Er8Mn3Mo5O28 (P21, No. 4) by ML-r2SCAN+U, with HSE06's ε∞ => low-frequency dielectric constant 20.2